Rough figures, taken from calculations and perturbed at random

approximate HSE06 predicts that a nearest-neighbor pair of a fluorine vacancy and the fluorine vacancy in α-CaF2 has a transition level above valence band (0/-1) of 8.51 eV.
approximate HSE06 predicts that a Ti atom occupying a Zr site in monoclinic ZrO2 has a -1/-2 thermodynamic level (from VBM) of 5.2 eV.
approximate HSE06 predicts that substitutional As on the Si sublattice next to substitutional C on the Si sublattice in 4H-SiC (remark: at or just beyond a band edge in HSE06) has a +1/-1 charge-state transition energy above the VBM of 2.8 eV.
approximate HSE06 predicts that a complex of Mn at a Ga site and a Zn_Ga substitution in α-GaN has a position of the -1/-2 level above the VBM of 2.52 eV.